Within ML-DFT (r2SCAN), trigonal ZrCaSO6 (P-31c) is found to have an ab-plane effective electron mass of 0.88 mₑ.